Surrogate-model predictions (not simulated directly)

Within ML-DFT-HSE06, Cs6NiSn2S8 in P-1, no. 2 is found to have an estimated band gap of 3.05 eV.